Within ML-r²SCAN+rVV10 with HSE06 band edges, Cmcm CaPtO3(010) on P63/mmc MoTe2(0001), fit 2 is found to have a valence-band edge of CaPtO3 above that of MoTe2 of -0.16 eV.
Within ML-r²SCAN+rVV10 with HSE06 band edges, the cubic ScNiSb(110)/cubic CaO(100) interface is found to have a valence-band edge of ScNiSb above that of CaO of 3.42 eV.
F-43m CdS(110) on Fd-3m Si(110) was studied in ML-r²SCAN+rVV10 with HSE06 band edges, where its valence-band edge of CdS above that of Si equals -1.57 eV.
the hexagonal BaNiO3(10-10)/hexagonal GaN(10-10) interface was studied in ML-r²SCAN+rVV10 with HSE06 band edges, where its valence-band edge of BaNiO3 above that of GaN equals -1.46 eV.
Within ML-r²SCAN+rVV10 with HSE06 band edges, Pbcm PbO(100) on Pnma Ca2SiO4(010) is found to have a valence-band edge of PbO above that of Ca2SiO4 of 1.12 eV.
Within ML-r²SCAN+rVV10 with HSE06 band edges, the α-GaF3(10-14)/orthorhombic SrHfO3(010) interface is found to have a valence-band edge of GaF3 above that of SrHfO3 of -3.56 eV.
the rhombohedral GeSb2Te4(0001)/cubic Si(110) interface was studied in ML-r²SCAN+rVV10 with HSE06 band edges, where its valence-band edge of GeSb2Te4 above that of Si equals 0.47 eV.
Fm-3m NaCl(100) on P4mm BaTiO3(210) was studied in ML-r²SCAN+rVV10 with HSE06 band edges, where its valence-band edge of NaCl above that of BaTiO3 equals -1.39 eV.
the cubic BaSnO3(100)/cubic GaAs(100) interface was studied in ML-r²SCAN+rVV10 with HSE06 band edges, where its valence-band edge of BaSnO3 above that of GaAs equals -2.23 eV.
Within ML-r²SCAN+rVV10 with HSE06 band edges, the tetragonal LaOCl(001)/cubic Ge(110) interface is found to have a valence-band edge of LaOCl above that of Ge of -3.33 eV.
Within ML-r²SCAN+rVV10 with HSE06 band edges, the rhombohedral Al4C3(0001)/rhombohedral Ca2PI(0001) interface is found to have a valence-band edge of Al4C3 above that of Ca2PI of 1.24 eV.
Within ML-r²SCAN+rVV10 with HSE06 band edges, the cubic PbS(100)/t-HfO2(100) interface is found to have a valence-band edge of PbS above that of HfO2 of 2.95 eV.
the cubic InAs(110)/chalcopyrite CuInTe2(001) interface, lattice match 3 was studied in ML-r²SCAN+rVV10 with HSE06 band edges, where its valence-band edge of InAs above that of CuInTe2 equals -0.33 eV.
Within ML-r²SCAN+rVV10 with HSE06 band edges, P42/nmc ZrO2(100) on P-4m2 AlGaAs2(100) [zincblende (110)] is found to have a valence-band edge of ZrO2 above that of AlGaAs2 of -4.07 eV.
the bixbyite Gd2O3(110)/cubic NaCl(100) interface was studied in ML-r²SCAN+rVV10 with HSE06 band edges (remark: 4f levels left out), where its valence-band edge of Gd2O3 above that of NaCl equals 1.13 eV.
the cubic CsF(110)/monoclinic BaBiO3(010) interface was studied in ML-r²SCAN+rVV10 with HSE06 band edges, where its valence-band edge of CsF above that of BaBiO3 equals -3.77 eV.